Properties predicted by machine learning (not calculations):

formula & functional & remark & work of separation [J/m²] \\
\hline
Pm-3m BaSnO3(100) on Cmcm Ta3N5(001) & ML-r2SCAN+rVV10 & this method failed a lab check & 2.38 \\
P63/mmc Zr(0001) on I4/m Ti4O5(001) & ML-r2SCAN+rVV10 & this method failed a lab check & 2.64 \\
hexagonal PbI$_{2}$(0001) [4H polytype] on an α2-Ti$_{3}$Al(10-10) substrate & ML-r2SCAN+rVV10 & this method failed a lab check & 1.17 \\
orthorhombic Ag$_{3}$Sn(100) on a tetragonal SrO$_{2}$(001) substrate & ML-r2SCAN+rVV10 & this method failed a lab check & 0.70 \\
P-3m1 BaMg2P2(0001) on I-43m Li3NbO4(110) & ML-r2SCAN+rVV10 & this method failed a lab check & 0.81 \\
tetragonal YSi$_{2}$(101) on a tetragonal LuVO$_{4}$(100) substrate & ML-r2SCAN+rVV10 & this method failed a lab check & 1.16 \\
monoclinic V$_{2}$Se$_{9}$(110) on a Si$_{2}$As$_{2}$O(100) (Cmc2$_{1}$) substrate & ML-r2SCAN+rVV10 & this method failed a lab check & 0.64 \\
P212121 BaSiO3(001) on Pca21 HfO2(210) & ML-r2SCAN+rVV10 & this method failed a lab check & 1.48 \\
rhombohedral KErS$_{2}$(0001) on a palmierite-type Ba$_{3}$P$_{2}$O$_{8}$(0001) substrate & ML-r2SCAN+rVV10 & this method failed a lab check & 0.77 \\
Im-3m K(100) on Amm2 BaTiO3(010) & ML-r2SCAN+rVV10 & this method failed a lab check & 0.82 \\
orthorhombic YSi(010) on a cubic Ca$_{3}$SnO(100) substrate & ML-r2SCAN+rVV10 & this method failed a lab check & 1.14 \\
B2 HoMg(110) on a cubic InSb(111)B substrate, lattice match 3 & ML-r2SCAN+rVV10 & this method failed a lab check & 2.05 \\
monoclinic Ta$_{6}$S(001) on a half-Heusler LiZnN(100) substrate, lattice match 2 & ML-r2SCAN+rVV10 & this method failed a lab check & 3.99 \\
cubic BAs(110) on a TaN(10-11) (P-6m2) substrate & ML-r2SCAN+rVV10 & this method failed a lab check & 3.34 \\
hexagonal PdTe(10-10) on an orthorhombic Si$_{2}$N$_{2}$O(010) substrate & ML-r2SCAN+rVV10 & this method failed a lab check & 0.86 \\
rock-salt LiF(100) on a cubic BaTe(100) substrate & ML-r2SCAN+rVV10 & this method failed a lab check & 0.26 \\